A fitted model's guesses for known or invented materials (not simulated directly):

We ran ML-r²SCAN with HSE06's shift on amorphous 53.3SiO$_2$·44.1BaO·2.6K$_2$O (remark: a learned potential made the glass; this method failed a lab check) and found that its n(633 nm) is 1.667.
When BSiZr$_4$ (No. 124) is calculated with ML-r²SCAN, the elastic modulus c$_{33}$ is 224 GPa.
We ran ML-r²SCAN on C$_4$Ca$_3$Ni (No. 12) and found that its spectral width of the hyperbolic regime is 0.001 eV.
When ordered MgS$_{0.5}$Se$_{0.5}$ (No. 156) is calculated with ML-r²SCAN+rVV10, the m* of holes parallel to the (001) plane is 1.50 m0.